Estimates, from a fitted model

# ML-estimated room-temperature thermal conductivity [W m⁻¹ K⁻¹]
manganese monochloride (MnCl) is 2.65
NiBi2Se4 is 0.97
V3Si2Te6 is 2.16
H2ZrTeO6 is 4.03
KZnBi is 2.11
potassium calcium fluoride (KCaF3) is 4.44
Ba4P2O is 0.84
LiBiTe2 is 0.70
CoV4S8 is 2.70
DyAuBr6 is 0.58
Cr0.4Ti0.6Si2 is 21.2
NaErP2S7 is 1.05
hexagonal La3MgBi5 [#193] is 6.2
Ca4GdFe3O10 is 3.44
Cd0.98Be0.02Te is 3.26
Ca5In2As6 is 1.47
CaHg(CO3)2 is 2.52
Ca2.958Mn0.0029Sn0.0002Fe0.099Al1.94Si3O12 is 7.2
Cu0.1Ag0.9Br is 0.414
cubic nickel monoiodide (NiI) [#225] is 15.9
Cd0.01Zn0.99Te [F-43m] is 9.3